Estimates, from a fitted model

# ML-estimated elastic constant c11 [GPa]; ML-estimated shear modulus [GPa]
Ta-Au compound Ta₅Au₃, 282 72
Sc₂GeF₂, 162 47
Ca-In compound Ca₂In₁₇, 59 13
Sc-Sn compound ScSn₃, 75 18
Zn-Sn compound Zn₂Sn, 81 26
gadolinium sulfide GdS₆, 52 13
Rh-Ga compound Rh₂₃Ga₆, 314 90
GeC0.9N0.1, 322 120
Fe-Ru compound Fe₁.₄Ru₀.₆, 290 110
Ti-Ni compound Ti₀.₇Ni₁.₃, 257 79
CsMgBO3, 109 23
Ga-Ni-Sn compound GaNi₂Sn₄, 151 43
Br₁₃Rb₇Zn₃, 23.8 6.1
Fe0.48Ni3.52, 251 90
Ta-Nb compound Ta₀.₇₅Nb₀.₂₅, 264 61
erbium titanium sulfide Er₂Ti₂S₇, 134 39
AlLaFe2, 116 37
Mg-Zr compound MgZr₂, 126 37
lutetium oxide LuO, 359 90
F₂, 6.3 3.5
Al-Co-Ni-W compound Al₀.₈Co₆.₀₀₄Ni₀.₃₁₆W₀.₈₈, 301 100
tantalum niobium boride Ta₀.₉₆Nb₀.₀₄B₁.₉₂, 627 230
cerium rhodium oxide CeRhO₅, 212 46
TmSCl, 83 19